Estimates for ideal, clean interfaces

ML-predicted r2SCAN+rVV10 gives P63/mcm Y5Si3(10-10) on Immm RbO(013) (remark: this method failed a lab check: work of separation) a W_sep of 0.33 J m⁻².
ML-predicted r2SCAN+rVV10 predicts that Sb (0001) [R-3m] with a Sc₅Si₃ (0001) [P6₃/mcm] overlayer has a W_sep of 1.82 J m⁻².
ML-predicted r2SCAN+rVV10 predicts that R-3m KHoS2(0001) on P63/mmc InSe(0001) has a W_sep of 0.23 J m⁻².
ML-predicted r2SCAN+rVV10 predicts that P2/c Lu2WO6(101) on F-43m GaP(110) has a W_sep of 0.93 J m⁻².
ML-predicted r2SCAN+rVV10 predicts that InPO₄ (010) [Cmcm] with a Zn (0001) [P6₃/mmc] overlayer (remark: this method failed a lab check: work of separation) has a W_sep of 0.7 J m⁻².
ML-predicted r2SCAN+rVV10 gives ZrSe₂ (0001) [P-3m1] with a KErTe₂ (10-11) [R-3m] overlayer a W_sep of 0.22 J m⁻².
ML-predicted r2SCAN+rVV10 gives Fe (110) [Im-3m] with a Ru (0001) [P6₃/mmc] overlayer a W_sep of 5.51 J m⁻².
ML-predicted r2SCAN+rVV10 gives ZnAl₂Se₄ (100) [I-4] with a PtGe (011) [Pnma] overlayer (remark: this method failed a lab check: work of separation) a W_sep of 0.46 J m⁻².
ML-predicted r2SCAN+rVV10 predicts that TaGe₂ (0001) [P6₂22] with a Cu (100) [Fm-3m] overlayer has a W_sep of 3.25 J m⁻².
ML-predicted r2SCAN+rVV10 gives CaAg (111) [Cmcm] with a PaN (111) [Fm-3m] overlayer a W_sep of 1.9 J m⁻².
ML-predicted r2SCAN+rVV10 gives SnSb₂Te₄ (0001) [R-3m] with a NbSb₂ (20-1) [C2/m] overlayer (remark: this method failed a lab check: work of separation) a W_sep of 0.4 J m⁻².
ML-predicted r2SCAN+rVV10 gives TiO₂ (110) [P4₂/mnm] with a BP (100) [F-43m] overlayer a W_sep of 1.78 J m⁻².
ML-predicted r2SCAN+rVV10 predicts that Fm-3m Cu(111) on P63/mcm Y5Ge3(0001) has a W_sep of 2.34 J m⁻².
ML-predicted r2SCAN+rVV10 predicts that LaMg₃ (110) [Fm-3m] with a Cu (100) [Fm-3m] overlayer has a W_sep of 2.56 J m⁻².
ML-predicted r2SCAN+rVV10 gives Pm-3m LaPd3(111) on P63mc CdBr2(0001) (remark: this method failed a lab check: work of separation) a W_sep of 0.54 J m⁻².
ML-predicted r2SCAN+rVV10 gives LiCoO₂ (10-14) [R-3m] with a ZrB₂ (0001) [P6/mmm] overlayer (remark: this method failed a lab check: work of separation) a W_sep of 4.02 J m⁻².
ML-predicted r2SCAN+rVV10 gives CaMg₂N₂ (0001) [P-3m1] with a MgGeAs₂ (100) [I-42d] overlayer a W_sep of 1.27 J m⁻².
ML-predicted r2SCAN+rVV10 gives As₂Te₃ (001) [C2/m] with a ZnGeP₂ (110) [I-42d] overlayer a W_sep of 0.46 J m⁻².
ML-predicted r2SCAN+rVV10 predicts that K(110) on W2C(101) (ζ-Fe2N structure) (remark: this method has passed no lab check, and failed one on pairs that react) has a W_sep of 1.04 J m⁻².
ML-predicted r2SCAN+rVV10 gives Pt₂Ge₃ (100) [Pnma] with an YCo₅ (10-10) [P6/mmm] overlayer a W_sep of 3.72 J m⁻².
ML-predicted r2SCAN+rVV10 predicts that Pd (100) [Fm-3m] with a Nb₂AlC (10-10) [P6₃/mmc] overlayer has a W_sep of 3.55 J m⁻².
ML-predicted r2SCAN+rVV10 gives SrGa₄O₇ (110) [C2/c] with a NiAl (110) [Pm-3m] overlayer (remark: this method failed a lab check: work of separation) a W_sep of 1.79 J m⁻².
ML-predicted r2SCAN+rVV10 predicts that CdTe (111)A [F-43m] with a RuO₂ (100) [P4₂/mnm] overlayer (remark: this method failed a lab check: work of separation) has a W_sep of 0.92 J m⁻².
ML-predicted r2SCAN+rVV10 predicts that Zn₂SnO₄ (001) [Imma] [spinel (100)] with a SnO (001) [P4/nmm] overlayer has a W_sep of 0.64 J m⁻².